ML-DFT-r2SCAN predicts that MnPd (space group P4/mmm) has a reflectivity for light of wavelength 450 nm of 63.2 %. ML-r2SCAN+rVV10 predicts that Y2La4S9 (yttrium lanthanum sulfide) (space group P-3c1) has a density of states effective mass for electrons of 4.2 m0. ML-r2SCAN+U shifted to the HSE06 gap predicts that MgV2O4 (magnesium vanadium oxide) (space group I4/mcm) has an optical absorption coefficient for vertical transitions at a wavelength of 589 nm of 0.0 per μm. ML-DFT-r2SCAN predicts that Ca3ZnPdO6 (space group R-3c) has a vibrational free energy at 200 K of 47.0 meV per atom.